Machine-learning estimates, not calculations

ML-estimated HSE06 predicts that the Be_La-Co_i complex in hexagonal La2O3 has a binding energy with pair and constituents neutral of 4.06 eV.
surrogate HSE06 predicts that an extra C atom between lattice sites immediately neighbouring Sc at a site normally held by Al in α-Al2O3 (remark: shallow levels aren't counted) has a ε(-1/-2) − E_V of 5.45 eV.
estimated HSE06 predicts that the F_N-Mn_B pair in BN (F-43m) has a neutral-state association energy of 3.88 eV.
estimated r2SCAN predicts that vacancy-assisted Si on S sites (with V_S) in charge state +2 in ZnS (F-43m) (zinc-blende) has a long-range migration barrier of 1.75 eV.
ML-HSE06 predicts that Cd on the Si sublattice directly beside C occupying one O site in alpha-quartz SiO2 (P3221) has an energy released by the reaction C_O(+2) + Cd_Si(-1) → C_O–Cd_Si(+1) of 6.74 eV.
surrogate HSE06 gives the first-neighbour pair formed by one Y atom in place of a host Be atom and substitutional Ti on the Be site in wurtzite BeO a binding energy (positive if they attract) (Ti_Be(-1) + Y_Be(-1) → Ti_Be–Y_Be(-2)) of 1.89 eV.
estimated r2SCAN predicts that migration of interstitial Si in BAs (F-43m) (zinc-blende, charge +2) has a long-range migration barrier of 1.57 eV.
surrogate HSE06 gives interstitial carbon diffusion in HfO2 (Pca21) (polar orthorhombic, charge +2) a long-range migration barrier of 1.15 eV.
ML-estimated HSE06 gives interstitial Be atoms, q = +2 in SnO (tetragonal) a migration barrier of 0.63 eV.
ML-estimated HSE06 gives the +4 state of interstitially diffusing Si in CaF2 (fluorite-type) a long-range migration barrier of 2.43 eV.
ML-estimated HSE06 predicts that substitutional W on the Zn site next to N on the O sublattice in InGaZnO4 (P2/m) (an ordered alloy) (remark: shallow levels aren't counted) has a +2/+1 thermodynamic level (from VBM) of 2.59 eV.
ML-estimated HSE06 predicts that the W interstitial in the +2 charge state in rutile TiO2 has a diffusion barrier of 2.02 eV.